Compound & Space group & Method & Interband ε2 (1 eV) \\
\hline
Sr3Pd2Zn3 & Cmcm & ML-r2SCAN & 33 \\
monoclinic Co$_{2}$RhGa$_{3}$ & Pm & ML-r2SCAN & 27 \\
orthorhombic ScNi$_{6}$La$_{6}$ & Immm & ML-r2SCAN & 35 \\
tetragonal AuAg$_{8}$ & I4/mmm & ML-r2SCAN & 4.7 \\
Y6MnSb3Te2 & C2/m & ML-r2SCAN+rVV10 & 13 \\
monoclinic Ba$_{6}$Ag$_{3}$Au & P2$_{1}$/m & ML-r2SCAN & 29 \\
monoclinic Zn$_{2}$Sn$_{2}$Sb$_{3}$N & C2 & ML-r2SCAN & 8 \\
MgSiB & R3m & ML-r2SCAN & 2.6 \\
tetragonal Ca$_{4}$ZnAl$_{4}$ & I4/mmm & ML-r2SCAN & 34 \\
orthorhombic Th$_{13}$Fe$_{18}$Si$_{2}$Ni$_{6}$P$_{9}$ & Cmcm & ML-r2SCAN & 37 \\
orthorhombic BaRh$_{6}$Ir$_{12}$ & Pmmm & ML-r2SCAN & 77 \\
monoclinic Pd$_{4}$PtAu & C2/m & ML-r2SCAN & 48 \\
Ba5La2Dy3Ga5 & P-3m1 & ML-r2SCAN & 28 \\
tetragonal CeZn$_{9}$Si$_{4}$ & I4/mcm & ML-r2SCAN & 51 \\
Sr2Ag8P & Amm2 & ML-r2SCAN & 35 \\
trigonal La$_{12}$Bi$_{3}$Te$_{2}$AsS$_{6}$ & P$\bar{3}$m1 & ML-r2SCAN+rVV10 & 12 \\